{"compound": "Zr8Tc5OsRu2N8", "space_group": "R3m", "system": "(11-20) surface", "method": "ML-r2SCAN+rVV10", "work function φ [eV]": 3.8}